To the reader: each result here is what a machine-learned model estimates the named functional would give, not a calculation or measurement. Some random noise has been added.

In this work, the work of separation after relaxation for the Pd(001)/CrB-type VB(101) boundary decorated with 1.0e15 atoms/cm² of Mg (remark: this method has passed no lab check, and failed one on pairs that react) at the ML-predicted r2SCAN+rVV10 level is 2.7 J/m2.
Next is the Cr(110)/fluorite-type CaF2(111) interface after the addition of 7.9 atoms of Zr per square nanometre (remark: this method failed a lab check: a work of adhesion's change between two substrates), where ML-predicted r2SCAN+rVV10 puts the relaxed work of separation at 1.1 J/m2.
Turning to an extra Nb atom between lattice sites in the first coordination shell of the Ag interstitial in Ge, the ML-predicted HSE06 binding energy (energy released when two neutral defects form a neutral pair) amounts to 0.7 eV.
Result for an interstitial O atom at the plane of contact between Mo and Ge(001) (remark: an idealized interface), ML-predicted r2SCAN level, best-site segregation energy: -0.9 eV.
The ML-predicted HSE06 number for the association energy (energy released on pairing, with all species neutral) of Cd on the Sc sublattice directly beside an interstitial B atom in Sc2O3 (Ia-3) is 5.54 eV.
In the ML-predicted HSE06 description of one Na atom in an interstitial position bound to a vacancy whose nearest neighbours include three Ga in Ge, the trap binding energy (last interstitial only, all species neutral, positive if trapped) is 1.64 eV.
Q: What is the ML-predicted HSE06 defect-defect binding energy for SiGe (F-43m) containing substitutional Mg on the Ge site and Se occupying one Ge site as nearest neighbours (remark: all defects neutral)? A: 1.8 eV.
As for the N4V complex in Ge with one Ni atom in an interstitial position attached, the trap binding energy (last interstitial only, all species neutral, positive if trapped) with ML-predicted HSE06 comes out at 0.6 eV.
The table lists the ML-predicted HSE06 pairwise binding energy for a defect pair in silicon with an extra Zn atom between lattice sites next to the Ag_Si substitutional defect (remark: all defects neutral) as about 1.85 eV.
Result for La2O3 containing an interstitial F atom and C on the O sublattice as nearest neighbours, ML-predicted HSE06 level, neutral-pair binding energy (positive when the pair is more stable than its separate neutral parts): 0.81 eV.
System: a film of Pb(111) on Ti-ended Ti2AlC(0001) (211 MAX structure) with S at 4.1 atoms per nm² at the interface (remark: not checked against measurements); functional: ML-predicted r2SCAN; interfacial work of separation (both surfaces relaxed, impurity retained by the one that binds it more strongly): about 0.6 J/m².
We consider Os(0001) bonded to CaF2(111) (fluorite structure) with 7.9 atoms/nm² of Cl in between (remark: not checked against measurements), for which the ML-predicted r2SCAN relaxed interfacial work of separation is 0.1 J/m².
